These calculated values have been blurred a little, so none is exact

1. HfO2 (Pca21), Si occupying one Hf site directly beside the V_O defect: approximate HSE06 -2/-3 transition level relative to the CBM (downward) 1.11 eV